# Neural-network predictions for known or invented materials (not simulated directly)

copper(100)/1L-WSi₂N₄ junction; ML-r2SCAN+rVV10; unrelaxed work of separation W_sep: 0.48 J/m2
monolayer GeSe on Ru(11-20); ML-r2SCAN+rVV10; unrelaxed work of separation W_sep: 5.01 J/m2
iron(100)/1L-phosphorene junction; ML-r2SCAN+rVV10; unrelaxed work of separation W_sep: 4.48 J/m2
copper(100)/1L-PdS₂ junction; ML-r2SCAN+rVV10; unrelaxed work of separation W_sep: 1.33 J/m2
palladium ditelluride/1L-PtTe₂ junction; ML-r2SCAN+rVV10; unrelaxed work of separation W_sep: 0.43 J/m2
vanadium nitride (100)/1L-BiOCl junction; ML-r2SCAN+rVV10; unrelaxed work of separation W_sep: 0.42 J/m2
monolayer MoSSe (Se side down) on HfSiS; ML-r2SCAN+rVV10; unrelaxed work of separation W_sep: 0.30 J/m2
copper(111)/1L-WSSe (Se side down) junction; ML-r2SCAN+rVV10; unrelaxed work of separation W_sep: 0.73 J/m2
iridium(100)/1L-Bi₂Se₃ junction; ML-r2SCAN+rVV10; unrelaxed work of separation W_sep: 3.33 J/m2
iridium(100)/1L-WSSe (Se side down) junction; ML-r2SCAN+rVV10; unrelaxed work of separation W_sep: 1.41 J/m2
aluminum(110)/1L-SnSe junction; ML-r2SCAN+rVV10; unrelaxed work of separation W_sep: 1.04 J/m2
antimony(0001)/1L-GeS junction; ML-r2SCAN+rVV10; unrelaxed work of separation W_sep: 0.32 J/m2
indium(101)/1L-WS₂ junction; ML-r2SCAN+rVV10; unrelaxed work of separation W_sep: 0.40 J/m2
monolayer GaTe on Cu3Au(111); ML-r2SCAN+rVV10; unrelaxed work of separation W_sep: 0.73 J/m2
monolayer HfSe2 on Al(111); ML-r2SCAN+rVV10; unrelaxed work of separation W_sep: 0.49 J/m2
monolayer PtTe2 on PtTe; ML-r2SCAN+rVV10; unrelaxed work of separation W_sep: 0.45 J/m2
monolayer WS2 on NiTe2; ML-r2SCAN+rVV10; unrelaxed work of separation W_sep: 0.29 J/m2
monolayer PbI2 on TaC(100); ML-r2SCAN+rVV10; unrelaxed work of separation W_sep: 0.36 J/m2
Pt₃Sn(111)/1L-HfS₂ junction; ML-r2SCAN+rVV10; unrelaxed work of separation W_sep: 0.82 J/m2
nickel monoaluminide (110)/1L-ZrSe₃ junction; ML-r2SCAN+rVV10; unrelaxed work of separation W_sep: 1.27 J/m2
monolayer BiOBr on Au(110); ML-r2SCAN+rVV10; unrelaxed work of separation W_sep: 0.45 J/m2
vanadium ditelluride/1L-SnO junction; ML-r2SCAN+rVV10; unrelaxed work of separation W_sep: 0.23 J/m2
hafnium ditelluride/1L-PtSe₂ junction; ML-r2SCAN+rVV10; unrelaxed work of separation W_sep: 0.25 J/m2
ruthenium dioxide (110)/1L-BiOI junction; ML-r2SCAN+rVV10; unrelaxed work of separation W_sep: 0.39 J/m2